Predictions of a model fitted to DFT:

Calculations on Si-B-O-N glass (cation ratio Si:B = 73:27, N/(N+O) = 0.21) with ML-r2SCAN with HSE06's shift (remark: a learned potential made the glass; this method failed a lab check) yield an estimated Tauc gap of 5.8 eV.

Calculations on amorphous Co87Bi13 oxide with ML-r2SCAN with HSE06's shift (remark: a learned potential made the glass; this method failed a lab check) yield an estimated Tauc gap of 3.6 eV.

Calculations on Sn–As–S glass (29 at.% Sn, 33 at.% As and 38 at.% S) with ML-r2SCAN with HSE06's shift (remark: a learned potential made the glass; this method failed a lab check) yield an estimated Tauc gap of 0.8 eV.

With ML-r2SCAN with HSE06's shift, we obtain for titanium tellurium oxide glass (Te/(Ti+Te) = 0.34) (remark: a learned potential made the glass; this method failed a lab check) an estimated Tauc gap of 3.7 eV.

With ML-r2SCAN with HSE06's shift, we obtain for Si-B-O-N glass (cation ratio Si:B = 71:29, N/(N+O) = 0.8) (remark: a learned potential made the glass; this method failed a lab check) an estimated Tauc gap of 4.5 eV.

With ML-r2SCAN with HSE06's shift, we obtain for Ge–Sb–Te–Se glass (29 at.% Ge, 11 at.% Sb, 8 at.% Te and 52 at.% Se) (remark: a learned potential made the glass; this method failed a lab check) an estimated Tauc gap of 1.2 eV.

Calculations on amorphous Si54Cu46 oxynitride with 16% N with ML-r2SCAN with HSE06's shift (remark: a learned potential made the glass; this method failed a lab check) yield an estimated Tauc gap of 4.0 eV.

With ML-r2SCAN with HSE06's shift, we obtain for zirconium titanium silicon oxide glass (Ti/(Zr+Ti+Si) = 0.35, Si/(Zr+Ti+Si) = 0.21) (remark: a learned potential made the glass; this method failed a lab check) an estimated Tauc gap of 4.4 eV.

Calculations on NbLaZrOx glass (Nb:La:Zr = 65:27:8) with ML-r2SCAN with HSE06's shift (remark: a learned potential made the glass; this method failed a lab check) yield an estimated Tauc gap of 4.4 eV.

Calculations on amorphous Al57B23Zr20 oxide with ML-r2SCAN with HSE06's shift (remark: a learned potential made the glass; this method failed a lab check) yield an estimated Tauc gap of 5.6 eV.

With ML-r2SCAN with HSE06's shift, we obtain for amorphous Zr51Ca49 oxide (remark: a learned potential made the glass; this method failed a lab check) an estimated Tauc gap of 5.3 eV.

With ML-r2SCAN with HSE06's shift, we obtain for silicon boron yttrium gallium oxide glass (B/(Si+B+Y+Ga) = 0.11, Y/(Si+B+Y+Ga) = 0.07, Ga/(Si+B+Y+Ga) = 0.06) (remark: a learned potential made the glass; this method failed a lab check) an estimated Tauc gap of 6.7 eV.